Rough figures, taken from calculations and perturbed at random

Compound & Symmetry & System & Functional & Remark & Result \\
\hline
ordered Hf$_{0.5}$Zr$_{0.5}$O$_2$ & Pc & defect pair of an aluminum substitutional on hafnium and a tantalum substitutional on hafnium, long-range-ordered alloy & approximate HSE06 hybrid DFT & - & transition level above valence band (+1/0) 0.78 eV \\
monoclinic HfO2 & P21/c & C on O's site next to interstitial Li & approximate HSE06 hybrid DFT & at or just beyond a band edge in HSE06 & transition level above valence band (-1/-3) 5.89 eV \\
alpha-quartz SiO$_2$ & P3$_2$21 & defect pair of a carbon substitutional on oxygen and a hafnium substitutional on silicon & approximate HSE06 hybrid DFT & C_O–Hf_Si(-1) has rearranged away from the named sites; C_O–Hf_Si(-2) has rearranged away from the named sites & transition level above valence band (-1/-2) 4.94 eV \\
alpha-Al$_2$O$_3$ & R-3c & defect pair of a gallium substitutional on aluminum and a silicon substitutional on aluminum & approximate HSE06 hybrid DFT & - & transition level above valence band (+1/-1) 6.74 eV \\